A fitted model's guesses for possibly hypothetical materials (not simulated directly):

Q: What does ML-r2SCAN give for TiAl2B6 (space group P6/mmm)?
A: The reflectance at 550 nm is 46.3 %.

Task: estimate the ML-r2SCAN with spin–orbit coupling result for U2Zn3Te3Se9 (space group P-1).
Answer: r2SCAN-calculated gap including spin-orbit effects 0.37 eV